Machine-learning estimates, not calculations

At the estimated r2SCAN+rVV10 level, an orthorhombic Fe₃C (010)/413 MAX phase AlTi₄N₃ (0001) stack shows an interfacial work of separation of 4.97 J m-2. At the estimated r2SCAN+rVV10 level, a cubic TaC (100)/NaCl-type InTe (110) stack shows an interfacial work of separation of 1.1 J m-2. According to estimated r2SCAN+rVV10, a cubic RbBr (100)/half-Heusler YPtSb (110) stack has an interfacial work of separation of 0.46 J m-2. According to estimated r2SCAN+rVV10, a bct In (001)/cubic Fe (110) stack has an interfacial work of separation of 2.53 J m-2. At the estimated r2SCAN+rVV10 level, a WC-type ZrTe (101̄1)/monoclinic MgMoO₄ (010) stack (remark: this method failed a lab check: work of separation) shows an interfacial work of separation of 0.97 J m-2. According to estimated r2SCAN+rVV10, an orthorhombic NbB (010)/hexagonal BeO (101̄0) stack (remark: this method failed a lab check: work of separation) has an interfacial work of separation of 1.46 J m-2. According to estimated r2SCAN+rVV10, a tetragonal Nb₄N₅ (100)/trigonal PtS₂ (0001) stack (remark: this method failed a lab check: work of separation) has an interfacial work of separation of 1.06 J m-2. According to estimated r2SCAN+rVV10, a hexagonal NiSb (101̄0)/tetragonal MoB (001) stack has an interfacial work of separation of 1.62 J m-2. At the estimated r2SCAN+rVV10 level, a cubic TiC (100)/hexagonal YGa₂ (0001) stack shows an interfacial work of separation of 2.26 J m-2. At the estimated r2SCAN+rVV10 level, a tetragonal AgAuF₄ (100)/B3 BeTe (100) stack shows an interfacial work of separation of 2 J m-2. According to estimated r2SCAN+rVV10, a D03-ordered Fe₃Al (111)/bcc Cr (110) stack has an interfacial work of separation of 4.01 J m-2. According to estimated r2SCAN+rVV10, Pt (001) bonded to V₂O₅ (001) (remark: this method failed a lab check: a work of adhesion's change between two substrates) has an interfacial work of separation of 0.81 J m-2. According to estimated r2SCAN+rVV10, P63/m Nb3Se4(10-10) on P63/mmc Hf(10-10) has an interfacial work of separation of 2.01 J m-2. According to estimated r2SCAN+rVV10, a rhombohedral MoB₂ (101̄4)/body-centered cubic K (100) stack has an interfacial work of separation of 1.2 J m-2. According to estimated r2SCAN+rVV10, P63/mmc Mo2GaC(10-10) on F-43m ScPdSb(100) (remark: this method failed a lab check: work of separation) has an interfacial work of separation of 1.62 J m-2. According to estimated r2SCAN+rVV10, a cubic BeSe (111)A/tetragonal SrMoO₄ (001) stack has an interfacial work of separation of 0.65 J m-2.